Machine-learning estimates, not calculations

Formula & Theory & Remark & Interfacial work of separation [J/m^2] \\
\hline
Co$_2$AlSi$_2$(01$\bar{1}$1)/PtSn(10$\bar{1}$0) interface & ML-r2SCAN+rVV10 & - & 1.8 \\
Pm-3m CoGa(110) on Pa-3 PdSb2(110) & ML-r2SCAN+rVV10 & - & 2 \\
Mn$_2$Au(110)/Si$_2$CN$_4$(100) interface & ML-r2SCAN+rVV10 & this method failed a lab check: work of separation & 1.5 \\
NbAs(001)/Mo(100) interface & ML-r2SCAN+rVV10 & - & 4.5 \\
Ru(0001)/ZnCO$_3$(10$\bar{1}$4) interface & ML-r2SCAN+rVV10 & this method failed a lab check: work of separation & 0.8 \\
PtSe$_2$(0001)/Mn$_2$Au(001) interface & ML-r2SCAN+rVV10 & - & 1.8 \\
hexagonal Co(10$\bar{1}$1)/ScPt(110) interface & ML-r2SCAN+rVV10 & - & 3.3 \\
NiMnSb(110)/Sc$_2$Te$_3$(001) interface & ML-r2SCAN+rVV10 & this method failed a lab check: work of separation & 1.4 \\
Ti$_2$GaC(0001)/cubic ZrO$_2$(111) interface & ML-r2SCAN+rVV10 & this method failed a lab check: work of separation & 2.5 \\
NbSi$_2$(0001)/fcc Co(111) interface & ML-r2SCAN+rVV10 & - & 4.3 \\
Re(0001) in contact with Ni$_2$B(112) & ML-r2SCAN+rVV10 & this method has passed no lab check, and failed one on pairs that react & 5 \\
Y$_2$Ge$_2$O$_7$(001)/Sr$_4$P$_2$O(001) interface & ML-r2SCAN+rVV10 & - & 1.3 \\
V$_3$Ge(110)/Cu$_3$NbS$_4$(110) interface & ML-r2SCAN+rVV10 & this method failed a lab check: work of separation & 3.1 \\
TaN(10$\bar{1}$0) [P$\bar{6}$m2]/RbGeI$_3$(110) interface & ML-r2SCAN+rVV10 & this method failed a lab check: work of separation & 0.3 \\
CuPd(110) on Li3PO4(110) (lithiophosphate structure) & ML-r2SCAN+rVV10 & this method failed a lab check: a work of adhesion's change between two substrates & 0.6 \\
P-6m2 MoC(11-20) on Fm-3m Cu(100) & ML-r2SCAN+rVV10 & - & 3.4 \\
Re(0001) in contact with B-terminated YB$_2$(0001) & ML-r2SCAN+rVV10 & this method has passed no lab check, and failed one on pairs that react & 6.2 \\
Zr$_2$Si(001)/TiB(001) interface & ML-r2SCAN+rVV10 & - & 5 \\
Pm-3m VIr3(110) on Pm-3m HoHg(100) & ML-r2SCAN+rVV10 & - & 4.6 \\
Si$_2$CN$_4$(100)/Mg$_2$Sn(111) interface & ML-r2SCAN+rVV10 & - & 1 \\
R-3m SrSn2As2(0001) on Fd-3m LaRu2(100) & ML-r2SCAN+rVV10 & - & 1.9 \\
Sr(111) on MoSi-ended Mo3Si(001) (A15 structure) & ML-r2SCAN+rVV10 & this method has passed no lab check, and failed one on pairs that react & 2 \\
Li$_3$Sb(111)/Sr$_2$NI(11$\bar{2}$0) interface & ML-r2SCAN+rVV10 & - & 0.7 \\
TaSb$_2$(10$\bar{1}$)/CuScO$_2$(10$\bar{1}$0) interface & ML-r2SCAN+rVV10 & this method failed a lab check: work of separation & 0.7 \\